Source of all values: a machine-learned model estimating the named method's output, not calculations or measurements. Some random noise has been added.

Applied to the Ag(111)/OsO₂(101) junction incorporating a sheet density of 9.2e14 B atoms per cm² (remark: this method has passed no lab check, and failed one on pairs that react), ML-estimated r2SCAN+rVV10 gives the relaxed work of separation (cost per unit area of detaching the film, with the impurity on the more favourable face) as 1.76 J/m².
For Pt (fcc) on Ge(111) with H at an interstitial site at the interface (remark: an idealized interface), the interfacial segregation energy expected from ML-estimated DFT (r2SCAN) is -1.1 eV.
In ML-estimated hybrid DFT (HSE06), the interstitial detachment energy (cost of moving the added interstitial far from the cluster, all species neutral) associated with a single F interstitial held at a dopant-vacancy complex of composition Be2V in Ge (germanium) is 3.51 eV.
Density functional theory with ML-estimated r2SCAN+rVV10 puts the relaxed separation work (lower of the values for leaving the impurity on the film or on the substrate) for the Al(001)-on-MoSi₂(001) interface carrying 13.0 atoms of Si per square nanometre (remark: this method has passed no lab check, and failed one on pairs that react) at 1.8 J/m².
Question: For a defect pair of Hf-site P and a Hf monovacancy (P_{Hf}–V_{Hf}) in ZrHfO₄ (Pc, long-range-ordered alloy), what is the binding energy Eb (> 0 is attractive) for neutral defects in ML-estimated hybrid DFT (HSE06)? Answer: 4.6 eV.
The predicted total complex binding energy (summed formation energies of the neutral constituents minus that of the neutral cluster) for the Mg2P2V cluster in diamond cubic Si (Fd-3m), using ML-estimated hybrid DFT (HSE06), is 6.97 eV.
Using ML-estimated DFT (r2SCAN), we find that the bulk-to-interface segregation energy for a single Ag interstitial placed at the a-HfSiO₄-on-Si(001) interface (remark: an idealized interface; a learned potential made the glass) is -0.53 eV.
For the segregation energy (best interface site versus semiconductor bulk, negative values favour pile-up) for an extra vanadium atom between lattice sites at the a-HfO₂/Ge(001) interface (remark: an idealized interface; a learned potential made the glass), the ML-estimated DFT (r2SCAN) value is -3.62 eV.
We report the ML-estimated r2SCAN+rVV10 film-substrate work of separation (including relaxation, with the impurity remaining on the surface where it is more stable) for a layer of Ga(010) on a substrate of TaB(111) with O at a dose of 8.0e14 cm^-2 sandwiched between them (remark: this method has passed no lab check, and failed one on pairs that react) as about 1.4 J/m².
